Machine-learning estimates for materials that may not exist:

Compound & Theory & Remark & Result \\
\hline
a-Lu2Zn2O5/InSb stack & ML-r²SCAN with hybrid band edges & a learned potential made the glass; this method failed a lab check & conduction-band edge of Lu2Zn2O5 above that of InSb 2.00 eV \\
amorphous Si0.6Nb0.4O2.2 on 4H-SiC & ML-r²SCAN with hybrid band edges & a learned potential made the glass; this method failed a lab check & conduction-band edge of Si0.6Nb0.4O2.2 above that of 4H-SiC 0.69 eV \\
a-Nb0.6Ta0.4O2.5/4H-SiC stack & ML-r²SCAN with hybrid band edges & a learned potential made the glass; this method failed a lab check & conduction-band edge of Nb0.6Ta0.4O2.5 above that of 4H-SiC -0.06 eV \\
a-Al0.6Au0.4O1.5/GaN stack & ML-r²SCAN with hybrid band edges & a learned potential made the glass; this method failed a lab check & conduction-band edge of Al0.6Au0.4O1.5 above that of GaN 1.14 eV \\
a-Ga0.8Ba0.2O1.02N0.25/InGaAs2 stack & ML-r²SCAN with hybrid band edges, after melting in r²SCAN & this method failed a lab check & conduction-band edge of Ga0.8Ba0.2O1.02N0.25 above that of InGaAs2 1.20 eV \\
amorphous Zr0.8Ti0.2O2 on GaN & ML-r²SCAN with hybrid band edges & a learned potential made the glass; this method failed a lab check & conduction-band edge of Zr0.8Ti0.2O2 above that of GaN 1.08 eV \\
a-Si0.8B0.2O1.63N0.18/InGaAs2 stack & ML-r²SCAN with hybrid band edges & a learned potential made the glass; this method failed a lab check & conduction-band edge of Si0.8B0.2O1.63N0.18 above that of InGaAs2 4.69 eV \\
a-Sc0.8Ba0.2O1.4/1L-MoTe2 stack & ML-r²SCAN with hybrid band edges & a learned potential made the glass; this method failed a lab check & conduction-band edge of Sc0.8Ba0.2O1.4 above that of MoTe2 2.81 eV \\